* Bi2O3(−101) with an Os(0001) overlayer: ML-r²SCAN+rVV10 (remark: this method failed a lab check) interfacial work of separation 1.33 J/m²
* N-terminated tungsten carbide-type TaN(0001) with a CoAl(110) overlayer: ML-r²SCAN+rVV10 (remark: this method failed a lab check) interfacial work of separation 4.05 J/m²
* MoSi-terminated Mo5Si3(110) with a Na(110) overlayer: ML-r²SCAN+rVV10 (remark: this method failed a lab check) interfacial work of separation 1.43 J/m²
* LiGaO2(100) with an AgMg(110) overlayer: ML-r²SCAN+rVV10 (remark: this method failed a lab check) interfacial work of separation 1.78 J/m²
* Nb2O5(110) with a TiN(001) overlayer: ML-r²SCAN+rVV10 (remark: this method failed a lab check) interfacial work of separation 1.36 J/m²
* Re(0001) on V-ended V2AlC(0001) (211 MAX structure): ML-r²SCAN+rVV10 (remark: this method failed a lab check) interfacial work of separation 5.85 J/m²
* Ca-terminated CaZrO3(010) with a Ba(110) overlayer: ML-r²SCAN+rVV10 (remark: this method failed a lab check) interfacial work of separation 0.84 J/m²
* VSi2(11−21) with a TiAl(101) overlayer: ML-r²SCAN+rVV10 (remark: this method failed a lab check) interfacial work of separation 3.53 J/m²
* V(110) on NbB(111) (CrB structure): ML-r²SCAN+rVV10 (remark: this method failed a lab check) interfacial work of separation 5.07 J/m²
* Ti-terminated Ti2SnC(0001) with an Os(0001) overlayer: ML-r²SCAN+rVV10 (remark: this method failed a lab check) interfacial work of separation 5.93 J/m²
* IrO2(110) with a TiN(001) overlayer: ML-r²SCAN+rVV10 (remark: this method failed a lab check) interfacial work of separation 2.96 J/m²
* Ca-terminated CaSnO3(010) with a TiAl(101) overlayer: ML-r²SCAN+rVV10 (remark: this method failed a lab check) interfacial work of separation 1.44 J/m²